Output of a DFT surrogate for real and hypothetical materials

ML-r²SCAN run on TaSn2 (space group Fddd), Ta and Sn on each other's sites, charge: 0 finished: energy to exchange two nearby atoms = 2.5 eV
ML-r²SCAN run on intermetallic MoCu2 (space group Fd-3m), interchange of one Cu atom and one Mo atom, charge: 0 finished: energy to exchange two nearby atoms = 1.4 eV